Machine-learned estimates follow: all values approximate what the named method would give, and none is a calculation or measurement. Some random noise has been added.

Entry for an interstitial Au atom as a nearest neighbour of an extra B atom between lattice sites in SiGe: ML-estimated HSE06 pair dissociation energy (energy needed to split the neutral pair into isolated neutral defects) = 1.61 eV.
As for a pair of adjacent defects in silicon comprising the B-on-Si substitution and substitutional Na on the Si site (remark: all defects neutral), the pair binding energy with ML-estimated HSE06 comes out at 1.57 eV.
ML-estimated HSE06 | Ni on the Ge sublattice as a nearest neighbour of S at an interstitial site in rutile GeO2 | pairing energy (isolated neutral defects minus neutral pair, positive if bound) | 2.7 eV
For one Al atom in place of a host Si atom in the interfacial region of Pt5Ga3/Si(001) (remark: an idealized interface), ML-estimated r2SCAN gives the best-site segregation energy as -1.8 eV.
Entry for the Na(110)/Sc2O3(110) (bixbyite structure) stack with Cl at 6.6 atoms per nm² between the layers (remark: not checked against measurements): ML-estimated r2SCAN separation energy per unit area (after relaxation, impurity kept on the side that minimizes the energy) = 0.9 J/m2.
Note on the nearest-neighbour configuration of an extra Ta atom between lattice sites and Se occupying one Si site in Si (Fd-3m): defect binding energy (pair and separate parts all uncharged, positive means bound) with ML-estimated HSE06 is about 0.5 eV.
Q: What is the ML-estimated r2SCAN interfacial work of separation (both surfaces relaxed, impurity retained by the one that binds it more strongly) for Cu(111) in contact with MnP-type NiGe(111) across an interface containing 7.4e14 Zr atoms per square centimetre (remark: not checked against measurements)? A: 2.5 J/m².
For one Ta atom in an interstitial position where La5Si3 (relaxed from COD 1531377) meets Ge(001) (remark: an idealized interface), the segregation energy per dopant atom at the ML-estimated r2SCAN level of theory is -4.4 eV.
Next is the first-neighbour pair formed by substitutional Sc on the Ge site and interstitial C in SiGe (F-43m) (remark: all defects neutral), where ML-estimated HSE06 puts the pair binding energy at about 2.6 eV.
The relaxed interfacial work of separation that ML-estimated r2SCAN assigns to the Ag(111)/Al-ended 211 MAX-type Ti2AlC(0001) stack with C at a dose of 9.3e14 cm^-2 between the layers (remark: not checked against measurements) is about 0.61 J/m2.
The pair stabilization energy (energy saved by combining two neutral defects into a neutral complex) that ML-estimated HSE06 assigns to S occupying one O site and As substituting for O in adjacent positions in the ZrSiO4 lattice is 0.04 eV.
Applied to the Mn_i defect held at the Mg2V cluster in silicon, ML-estimated HSE06 gives the interstitial binding energy (relative to the existing neutral cluster and a distant neutral interstitial, positive if bound) as 2.3 eV.
We consider an interface between LaGa2 and Si(110) containing the Sb-on-Si substitution (remark: an idealized interface), for which the ML-estimated r2SCAN best-site segregation energy (interface minus semiconductor interior) is -1.7 eV.
The short answer is that the ML-estimated HSE06 binding energy for a defect pair in silicon with vanadium on the Si sublattice next to one Pd atom in an interstitial position (remark: all defects neutral) is 1.99 eV.
The entry for the dopant-decorated vacancy MgSbV in silicon records the ML-estimated HSE06 cluster binding energy (isolated neutral vacancy and dopants minus the neutral cluster) as 4.1 eV.
For a substitutional Be atom at the plane of contact between LaGe (relaxed from COD 7222537) and Si(111) (remark: an idealized interface), we find the ML-estimated r2SCAN bulk-to-interface segregation energy to be -1.3 eV.
